Estimated by a model fitted to DFT

formula	space group	system	theory	result
HfO2	Pca21	nearest-neighbor pair of a Be_i interstitial and a Se atom occupying an O site	ML-HSE06	binding energy (Fermi level at the conduction band's bottom) 0.53 eV
tetragonal ZrO2	-	Sc_Zr–V_Zr complex, q = -5	ML-r2SCAN	hopping barrier for long-range diffusion 2.97 eV
4H-SiC	-	Si_C substitutional defect next to an empty C lattice site	ML-predicted HSE06	binding energy (positive if they attract) (Fermi level at mid-gap) 0.93 eV